The following values are all machine-learning estimates of the named functional's results, rather than calculations or measurements. Some random noise has been added.

The ML-predicted r2SCAN functional places the interfacial work of separation (both surfaces relaxed, impurity retained by the one that binds it more strongly) for Ru(0001) deposited over 9.8 atoms of B per square nanometre on TaB(111) (CrB structure) (remark: not checked against measurements) at about 4.41 J/m².
The short answer is that the ML-predicted r2SCAN+rVV10 relaxed work of separation (impurity left on the energetically preferred surface) for In(101) on CrB-type NbB(010) with N at a dose of 4.4e14 cm^-2 trapped beneath the film (remark: this method has passed no lab check, and failed one on pairs that react) is 1.5 J/m².
For the Al(111)/VB(101) (CrB structure) junction incorporating 3.0 atoms/nm² of B (remark: not checked against measurements), the ML-predicted r2SCAN relaxed interfacial work of separation is about 3.24 J/m².
ML-predicted r2SCAN puts the impurity-modified work of separation for Ir(001) on antifluorite-type Na2O(111) with a sheet density of 1.2e15 N atoms per cm² between them (remark: not checked against measurements) at 0.3 J/m2.
The ML-predicted r2SCAN prediction for the film-substrate work of separation (including relaxation, with the impurity remaining on the surface where it is more stable) of an interface holding Mn at a dose of 4.7e14 cm^-2 between Ag(111) and matlockite-type LaOBr(001) (remark: not checked against measurements) is 0.33 J/m².
